At room temperature, Ba6Te3Cl2O12 has an ML-estimated highest zone-center phonon frequency of 804 cm⁻¹.